Learned estimates of DFT results for known or invented materials:

We ran ML-r²SCAN on Sr24Nb15O60(AsO4) [R3m] and found that its estimated bandgap is 4.55 eV. When Y2Fe12SiAg [P6/mmm] is calculated with ML-r²SCAN, the estimated bandgap is 0.00 eV.